- yttrium silicon aluminum oxide glass (Si/(Y+Si+Al) = 0.37, Al/(Y+Si+Al) = 0.1): ML-hybrid DFT (HSE06) (remark: a learned potential made the glass) predicted band gap including tail states 5.57 eV
- Ge–Te–Se glass (6 at.% Ge, 70 at.% Te and 24 at.% Se): ML-hybrid DFT (HSE06) (remark: a learned potential made the glass) predicted band gap (tail states excluded) 1.29 eV
- GaAlON glass (33.4 at.% Ga, 7.8 at.% Al, 52.9 at.% O and 5.9 at.% N): ML-hybrid DFT (HSE06) (remark: a learned potential made the glass) predicted band gap including tail states 3.75 eV
- aluminum scandium titanium silicon oxide glass (Sc/(Al+Sc+Ti+Si) = 0.31, Ti/(Al+Sc+Ti+Si) = 0.14, Si/(Al+Sc+Ti+Si) = 0.07): ML-hybrid DFT (HSE06) (remark: a learned potential made the glass) predicted band gap including tail states 4.61 eV
- Ga–Ni–Si–Se glass (54 at.% Ga, 26 at.% Ni, 18 at.% Si and 2 at.% Se): ML-hybrid DFT (HSE06) (remark: a learned potential made the glass) predicted band gap (tail states excluded) 2.56 eV
- As–Sb–S glass (18 at.% As, 18 at.% Sb and 64 at.% S): ML-hybrid DFT (HSE06) (remark: a learned potential made the glass) predicted band gap (tail states excluded) 2.37 eV
- SiMgON glass (26.2 at.% Si, 12.3 at.% Mg, 54.7 at.% O and 6.8 at.% N): ML-DFT (r2SCAN) (remark: a learned potential made the glass) predicted band gap including tail states 3.75 eV
- silicon aluminum yttrium oxide glass (Al/(Si+Al+Y) = 0.26, Y/(Si+Al+Y) = 0.09): ML-DFT (r2SCAN) (remark: a learned potential made the glass) predicted band gap including tail states 4.71 eV
- amorphous Ge24As34Te42: ML-r²SCAN+D3 (remark: a learned potential made the glass) predicted band gap (tail states excluded) 1.04 eV
- SiAlHfON glass (19.6 at.% Si, 13.2 at.% Al, 4.9 at.% Hf, 49.2 at.% O and 13.1 at.% N): ML-DFT (r2SCAN) (remark: a learned potential made the glass) predicted band gap including tail states 3.40 eV
- amorphous Ge55Sr38Mg7 oxynitride with 5% N: ML-hybrid DFT (HSE06) (remark: a learned potential made the glass) predicted band gap including tail states 4.27 eV
- aluminum silicon scandium titanium oxide glass (Si/(Al+Si+Sc+Ti) = 0.28, Sc/(Al+Si+Sc+Ti) = 0.11, Ti/(Al+Si+Sc+Ti) = 0.06): ML-hybrid DFT (HSE06) (remark: a learned potential made the glass) predicted band gap including tail states 4.74 eV
- amorphous Ge34Sb10S36Se20: ML-hybrid DFT (HSE06) (remark: a learned potential made the glass) predicted band gap (tail states excluded) 2.19 eV
- amorphous Al41Sr30Y16Si13 oxide: ML-hybrid DFT (HSE06) (remark: a learned potential made the glass) predicted band gap including tail states 5.06 eV
- aluminum magnesium tantalum oxide glass (Mg/(Al+Mg+Ta) = 0.32, Ta/(Al+Mg+Ta) = 0.1): ML-DFT (r2SCAN) (remark: a learned potential made the glass) predicted band gap including tail states 4.02 eV
- AlSiON glass (19.8 at.% Al, 19 at.% Si, 48.4 at.% O and 12.9 at.% N): ML-DFT (r2SCAN) (remark: a learned potential made the glass) predicted band gap including tail states 3.63 eV
- amorphous As24Ge10Si6Te55Se5: ML-hybrid DFT (HSE06) (remark: a learned potential made the glass) predicted band gap (tail states excluded) 1.46 eV
- amorphous Si43Ta33Sc20Al4 oxynitride with 23% N: ML-hybrid DFT (HSE06) (remark: a learned potential made the glass) predicted band gap including tail states 3.88 eV
- Ge–Si–Te–S glass (15 at.% Ge, 31 at.% Si, 17 at.% Te and 37 at.% S): ML-r²SCAN+D3 (remark: a learned potential made the glass) predicted band gap (tail states excluded) 1.79 eV
- Ge–As–Te–S glass (7 at.% Ge, 8 at.% As, 37 at.% Te and 48 at.% S): ML-r²SCAN+D3 (remark: a learned potential made the glass) predicted band gap (tail states excluded) 1.35 eV
- Ge–Si–Te–S glass (14 at.% Ge, 16 at.% Si, 18 at.% Te and 52 at.% S): ML-hybrid DFT (HSE06) (remark: a learned potential made the glass) predicted band gap (tail states excluded) 2.34 eV
- As–Sb glass (77 at.% As and 23 at.% Sb): ML-hybrid DFT (HSE06) (remark: a learned potential made the glass) predicted band gap (tail states excluded) 1.47 eV
- lanthanum silicon aluminum oxide glass (Si/(La+Si+Al) = 0.39, Al/(La+Si+Al) = 0.14): ML-DFT (r2SCAN) (remark: a learned potential made the glass) predicted band gap including tail states 4.48 eV
- Ge–Sb–Se glass (21 at.% Ge, 20 at.% Sb and 59 at.% Se): ML-r²SCAN+D3 (remark: a learned potential made the glass) predicted band gap (tail states excluded) 1.58 eV
- SiScON glass (26.5 at.% Si, 10.3 at.% Sc, 52.4 at.% O and 10.7 at.% N): ML-DFT (r2SCAN) (remark: a learned potential made the glass) predicted band gap including tail states 3.45 eV
- silicon tantalum strontium oxide glass (Ta/(Si+Ta+Sr) = 0.24, Sr/(Si+Ta+Sr) = 0.12): ML-DFT (r2SCAN) (remark: a learned potential made the glass) predicted band gap including tail states 3.97 eV
- SiAlYON glass (28.1 at.% Si, 5.6 at.% Al, 1.4 at.% Y, 61 at.% O and 3.9 at.% N): ML-hybrid DFT (HSE06) (remark: a learned potential made the glass) predicted band gap including tail states 5.37 eV
- SiTaScON glass (33 at.% Si, 2.6 at.% Ta, 1.5 at.% Sc, 39 at.% O and 23.9 at.% N): ML-DFT (r2SCAN) (remark: a learned potential made the glass) predicted band gap including tail states 2.64 eV
- Sb–Te–Se glass (11 at.% Sb, 5 at.% Te and 84 at.% Se): ML-hybrid DFT (HSE06) (remark: a learned potential made the glass) predicted band gap (tail states excluded) 1.71 eV
- amorphous As27Se59S14: ML-r²SCAN+D3 (remark: a learned potential made the glass) predicted band gap (tail states excluded) 1.69 eV
- Si–Te–Se glass (54 at.% Si, 34 at.% Te and 12 at.% Se): ML-hybrid DFT (HSE06) (remark: a learned potential made the glass) predicted band gap (tail states excluded) 1.85 eV
- SiSrON glass (28 at.% Si, 13.2 at.% Sr, 38.2 at.% O and 20.6 at.% N): ML-DFT (r2SCAN) (remark: a learned potential made the glass) predicted band gap including tail states 3.30 eV